Estimated by a model fitted to DFT

estimated hybrid DFT (HSE06) predicts that the boron-zinc pair (B_La–Zn_La) in A-lanthanum oxide has a binding energy (positive if they attract) (B_La(-2) + Zn_La(-3) → B_La–Zn_La(-5)) of 0.08 eV.
ML-hybrid DFT (HSE06) predicts that the cobalt-sodium pair (Co_i–Na_i) in silicon (Si) has a binding energy (positive if they attract) (Co_i(0) + Na_i(+1) + e⁻ → Co_i–Na_i(0)) of 0.23 eV.
ML-hybrid DFT (HSE06) gives the carbon-tantalum pair (C_O–Ta_Ga) in beta-gallium oxide (C2/m) a binding energy (positive if they attract) (between neutral defects) of 1.95 eV.
estimated hybrid DFT (HSE06) gives the carbon-niobium pair (C_Ga–Nb_Ga) in gallium nitride (GaN) a binding energy (positive if they attract) (C_Ga(+1) + Nb_Ga(0) → C_Ga–Nb_Ga(+1)) of 0.81 eV.
ML-predicted hybrid DFT (HSE06) gives the silver-titanium pair (Ag_Zr–Ti_Zr) in monoclinic zirconia (P21/c) (remark: shallow levels aren't counted) a transition level above valence band (+1/0) of 0.49 eV.
surrogate hybrid DFT (HSE06) predicts that P on Te's site next to S on Te's site in zinc-blende CdTe (F-43m) has a binding energy (positive if they attract) (P_Te(-1) + S_Te(0) → P_Te–S_Te(-1)) of 0.06 eV.
ML-estimated hybrid DFT (HSE06) gives B on Si's site next to Sc on Si's site in HfSiO4 (I41/amd) (remark: shallow levels aren't counted) a transition level below conduction band (-1/-2) of 5.42 eV.
ML-predicted hybrid DFT (HSE06) gives vacancy-mediated selenium diffusion on the arsenic sublattice in aluminum arsenide (AlAs) (2- charge state) a migration barrier of 2.92 eV.
ML-hybrid DFT (HSE06) gives the carbon-fluorine pair (C_O–F_O) in zinc oxide (ZnO) (remark: shallow levels aren't counted) a transition level above valence band (+5/+3) of 0.01 eV.
ML-estimated hybrid DFT (HSE06) predicts that the beryllium-gallium pair (Be_Mg–Ga_Mg) in magnesium oxide (MgO) has a binding energy (positive if they attract) (Be_Mg(+1) + Ga_Mg(+1) → Be_Mg–Ga_Mg(+2)) of -0.15 eV.
surrogate hybrid DFT (HSE06) gives Cd on In's site next to F on O's site in bixbyite In2O3 (Ia-3) (remark: shallow levels aren't counted) a transition level above valence band (+1/0) of 0.4 eV.
ML-predicted hybrid DFT (HSE06) gives the indium-nitrogen pair (In_Si–N_O) in sinoite (disilicon dinitride oxide) a binding energy (positive if they attract) (In_Si(0) + N_O(+1) → In_Si–N_O(+1)) of 1.43 eV.
ML-estimated hybrid DFT (HSE06) predicts that the aluminum-lanthanum pair (Al_Y–La_Y) in cubic yttrium oxide (Ia-3) has a binding energy (positive if they attract) (between neutral defects) of 0.24 eV.
surrogate hybrid DFT (HSE06) predicts that the indium-lithium pair (In_Al–Li_i) in theta-alumina has a binding energy (positive if they attract) (Fermi level at mid-gap) of 0.06 eV.
surrogate hybrid DFT (HSE06) predicts that the iodine-tantalum pair (I_O–Ta_Hf) in monoclinic hafnium oxide has a binding energy (positive if they attract) (I_O(-1) + Ta_Hf(0) → I_O–Ta_Hf(-1)) of 1.02 eV.
surrogate DFT (r2SCAN) gives platinum interstitial migration in calcium fluoride (CaF2) (Fm-3m) (fluorite-type, 2+ charge state) a migration barrier of 2.18 eV.
surrogate hybrid DFT (HSE06) gives Zn on Al's site next to interstitial K in wurtzite AlN (P63mc) (remark: shallow levels aren't counted) a transition level above valence band (+1/0) of 0.39 eV.
surrogate DFT (r2SCAN) predicts that vacancy-mediated tantalum diffusion on the nitrogen sublattice in titanium nitride (TiN) has a migration barrier of 3.95 eV.
ML-predicted hybrid DFT (HSE06) predicts that the sodium-iron pair (Na_Be–Fe_i) in wurtzite beryllium oxide (remark: shallow levels aren't counted) has a transition level above valence band (0/-1) of 6.42 eV.
surrogate DFT (r2SCAN) gives vacancy-mediated niobium diffusion on the zinc sublattice in zinc selenide (ZnSe) (2- charge state) a migration barrier of 1.64 eV.
surrogate hybrid DFT (HSE06) predicts that the chromium-chromium pair (Cr_i–Cr_i) in IGZO (InGaZnO4) (P2/m) (modeled as an ordered alloy) (remark: shallow levels aren't counted) has a transition level above valence band (+4/+3) of 1.37 eV.
ML-DFT (r2SCAN) gives vacancy-mediated gallium diffusion on the iridium sublattice in iridium (Ir) a migration barrier of 2.36 eV.
surrogate hybrid DFT (HSE06) predicts that the beryllium-nitrogen pair (Be_Hf–N_O) in HZO (HfZrO4) (Pc) (modeled as an ordered alloy) has a binding energy (positive if they attract) (Be_Hf(-1) + N_O(+3) → Be_Hf–N_O(+2)) of 3.81 eV.
estimated hybrid DFT (HSE06) predicts that P migration by the interstitial mechanism in Ge (Fd-3m) (diamond-cubic, charge +1) has a migration barrier of 0.44 eV.
surrogate DFT (r2SCAN) predicts that fluorine interstitial migration in rhodium (Rh) has a migration barrier of 0.66 eV.
surrogate hybrid DFT (HSE06) gives the niobium-oxygen pair (Nb_C–O_C) in diamond (carbon) a binding energy (positive if they attract) (Nb_C(0) + O_C(0) → Nb_C–O_C(0)) of 4.86 eV.
ML-predicted hybrid DFT (HSE06) gives manganese interstitial migration in silicon carbide (SiC) (P63mc) (4H, 2+ charge state) a migration barrier of 2.83 eV.
ML-estimated hybrid DFT (HSE06) gives the fluorine-oxygen pair (F_O–O_i) in α-quartz silica (P3221) a binding energy (positive if they attract) (F_O(+1) + O_i(-2) → F_O–O_i(-1)) of 5.5 eV.
ML-estimated hybrid DFT (HSE06) gives the strontium-titanium pair (Sr_Si–Ti_Si) in beta-silicon nitride (P63/m) a binding energy (positive if they attract) (Sr_Si(-2) + Ti_Si(-1) → Sr_Si–Ti_Si(-3)) of -0.86 eV.
estimated hybrid DFT (HSE06) predicts that Ar migration by the interstitial mechanism in LiTaO3 (R3c) (rhombohedral, charge 0) has a migration barrier of 0.98 eV.
ML-predicted hybrid DFT (HSE06) gives the iron-lithium pair (Fe_Ti–Li_Sr) in antiferrodistortive strontium titanate a binding energy (positive if they attract) (between neutral defects) of 0.66 eV.
ML-hybrid DFT (HSE06) gives the aluminum-fluorine pair (Al_Zn–F_S) in zinc-blende ZnS (F-43m) a binding energy (positive if they attract) (Al_Zn(+1) + F_S(+1) → Al_Zn–F_S(+2)) of -0.34 eV.